glassy AlHfLaON (17 at.% Al, 14.5 at.% Hf, 11.1 at.% La, 30.5 at.% O and 27 at.% N); ML-r2SCAN+rVV10 (remark: a learned potential made the glass); density ρ 6.53 g cm⁻³